Surrogate-model predictions

Rh(110) (Fm-3m)/MoSe$_2$(0001) (P6$_3$/mmc) interface by surrogate r2SCAN+rVV10 (remark: this method failed a lab check: work of separation) → work of separation W$_{sep}$ 1.48 J/m2
NiSi(001) (Pnma)/Sc$_2$O$_3$(110) (Ia-3) interface by surrogate r2SCAN+rVV10 (remark: this method failed a lab check: work of separation) → work of separation W$_{sep}$ 2.14 J/m2
RhSi(100) (P2$_1$3)/K$_2$PdCl$_6$(100) (Fm-3m) interface by surrogate r2SCAN+rVV10 (remark: this method failed a lab check: work of separation) → work of separation W$_{sep}$ 0.96 J/m2
TlF(100) (Pbcm)/Bi$_2$O$_2$Se(112) (I4/mmm) interface by surrogate r2SCAN+rVV10 → work of separation W$_{sep}$ 0.34 J/m2
W(100) (Pm-3n)/Ta$_5$Si$_3$(211) (I4/mcm) interface by surrogate r2SCAN+rVV10 → work of separation W$_{sep}$ 5.3 J/m2
DyH$_2$(111) (Fm-3m)/Mo$_2$GaC(0001) (P6$_3$/mmc) interface by surrogate r2SCAN+rVV10 → work of separation W$_{sep}$ 2.95 J/m2
LaRu$_2$(100) (Fd-3m)/RuAl(100) (Pm-3m) interface by surrogate r2SCAN+rVV10 → work of separation W$_{sep}$ 4.93 J/m2
Ag$_2$SiO$_3$(011) (P2$_1$2$_1$2$_1$)/BaAgP(10-12) (P6$_3$/mmc) interface by surrogate r2SCAN+rVV10 → work of separation W$_{sep}$ 2.15 J/m2
W$_5$Si$_3$(101) (I4/mcm)/Mo$_2$GaC(0001) (P6$_3$/mmc) interface by surrogate r2SCAN+rVV10 → work of separation W$_{sep}$ 5.13 J/m2
Im-3m Li(100) on Pnma LaBO3(101) by surrogate r2SCAN+rVV10 (remark: this method failed a lab check: work of separation) → work of separation W$_{sep}$ 0.99 J/m2
Sr(111)–B-terminated NbB$_2$(0001) (aluminium diboride structure) interface by surrogate r2SCAN+rVV10 (remark: this method has passed no lab check, and failed one on pairs that react) → work of separation W$_{sep}$ 2.82 J/m2
ZrTe(11-20) (P-6m2)/YI$_3$(0001) (R-3) interface by surrogate r2SCAN+rVV10 (remark: this method failed a lab check: work of separation) → work of separation W$_{sep}$ 0.37 J/m2